# A fitted model's guesses for materials that may not exist (not simulated directly)

Calculations on an Al(Cd) center in CdCu2SiTe4 [Pc, No. 7] (in the growth regime where the defect forms most readily) with ML-r2SCAN with HSE06 band edges (remark: further charges may be stable) yield a formation energy with Fermi level in mid gap of 0.80 eV. Calculations on a Cl(S) center in gudmundite (FeSSb) (in the growth regime where the defect forms most readily) with ML-r2SCAN with HSE06 band edges (remark: further charges may be stable) yield a formation energy with Fermi level in mid gap of 1.48 eV. Calculations on interstitial As in FrLi2As [Pmmn] (in the growth that favours it most) with ML-r2SCAN+rVV10 with HSE06 band edges (remark: further charges may be stable) yield a formation energy with Fermi level in mid gap of 1.54 eV. Calculations on an As(O) center in BaSiO3 (barium metasilicate) [P2_12_12_1, No. 19] with an ML model of the study of a defect (r2SCAN, against HSE06's band edges) (remark: further charges may be stable) yield a defect's formation energy in mid-gap, under the growth that favours it of 2.67 eV. Calculations on Ce on Hf's site in HfS2 [P63/mmc] (in the growth that favours it most) with ML-r2SCAN+rVV10 with HSE06 band edges (remark: further charges may be stable) yield a formation energy with Fermi level in mid gap of 1.19 eV. Calculations on Te on Si's site in SiC [P63mc] with an ML model of the study of a defect (r2SCAN, against HSE06's band edges) (remark: further charges may be stable) yield a defect's formation energy in mid-gap, under the growth that favours it of 5.64 eV. With ML-r2SCAN with HSE06 band edges, we obtain for a Co(Li) center in LiNbO3 (lithium metaniobate) [R3c, No. 161] (in the growth regime where the defect forms most readily) (remark: further charges may be stable) a formation energy with Fermi level in mid gap of -1.10 eV. With ML-r2SCAN+rVV10 with HSE06 band edges, we obtain for an Ag(Te) center in GeInTe3 [P-31m, No. 162] (in the growth regime where the defect forms most readily) (remark: further charges may be stable) a formation energy with Fermi level in mid gap of 1.22 eV.